Estimated by a model fitted to DFT

Formula, Method, Work of separation W_sep [J m⁻²]
I4/m Nb21S8 (110)/P6322 Ni3N (11-21) interface, ML-estimated r2SCAN+rVV10, 4.44